Approximate values: calculated results with some random noise added.

The approximate r2SCAN with HSE06 band edges prediction for the E_F − E_v at the interface of the Y2In/Si(111) contact (remark: this method failed its lab check) is about 0.82 eV.
For a crystalline ScTa gate on a-ZrO2, with 4.5 interfacial O atoms per nm² (remark: a learned potential made the glass), the unrelaxed work of separation at the approximate r2SCAN meta-GGA level of theory is about 4.39 J/m2.
Approximate HSE06 hybrid DFT puts the band line-up shift (GaAs minus Ge) for selenium occupying the germanium site at the interface of GaAs grown on (001)-oriented germanium (1.55 × 10¹⁴ atoms per square centimeter) at about 0.40 eV.
Next is 1L SnSe2/Ti(10-10) (remark: the sheet didn't stay whole), where approximate r2SCAN+rVV10 puts the unrelaxed work of separation W_sep at 6.82 J/m2.
The approximate HSE06 hybrid DFT prediction for the energy of the highest-lying transition state in which the impurity atom moves of migration of the F_N–V_N pair in GaN (q=+3) (remark: The guest and the vacancy have formal charges of one sign, so they may repel, and be kept together only by the definition) is about 3.06 eV.
If you need the E_mig within the (0 0 1) plane for Pt migration by the interstitial mechanism in SnO (P4/nmm, tetragonal, charge 0), approximate HSE06 hybrid DFT gives about 0.33 eV.
The approximate r2SCAN meta-GGA data give the grain boundary segregation energy for the lowest-energy site for the Ta(Hf) alloy at 800 K as about -0.6 eV.
If approximate r2SCAN+rVV10 with HSE06 band edges is used for GaSe on MgPSe3 (remark: this method failed a lab check: barrier for holes), the resulting valence band step from the top layer to the bottom layer is about -0.36 eV.
With the approximate r2SCAN meta-GGA functional, the migration energy along [0 0 1] for palladium interstitial migration in α-quartz SiO2 (q=0) works out to about 0.4 eV.
The conduction band step from the bottom layer to the top layer for Bi2Te2Se on SnS, according to approximate r2SCAN+rVV10 with HSE06 band edges, is -2.1 eV.
With exchange and correlation described by approximate r2SCAN meta-GGA, the segregation energy from bulk Si for substitutional C on Ge or Si sites at the Ge/Si(111) interface (1.95 × 10¹⁴ atoms per square centimeter) is 0.02 eV.
Method: approximate HSE06 hybrid DFT; property: E_b (neutral defects, energy released on pairing); structure: the oxygen–lithium complex (O_i–Li_i) in Si; value: about 0.12 eV.
Evaluating the E_F − E_v at the interface for monolayer MoS2 on TiN(110) (remark: this method failed a lab check: a barrier's change between two contacts, against spectra) with approximate r2SCAN+rVV10 with HSE06 band edges gives about 1.20 eV.
